Crystal  Theory  Remark  Result
I-4 Ni$_3$P(100) deposited on Pnma BiF$_3$(010)  ML-r2SCAN+rVV10 with HSE06 band edges  this method failed a lab check  electron barrier 1.49 eV
amorphous Si74Al21Y5 oxide  ML-HSE06  a learned potential made the glass  predicted gap with tail states 5.98 eV